{"compound": "a-GeAsSeS (atomic ratio Ge:As:Se:S = 29:23:33:15)", "method": "ML-r²SCAN+D3", "remark": "a learned potential made the glass", "energy of formation [eV per atom]": -0.10}
{"compound": "amorphous Si91Ba9 oxynitride with 45% N", "method": "ML-r²SCAN+rVV10", "remark": "a learned potential made the glass", "formation energy E_f [eV per atom]": -2.07}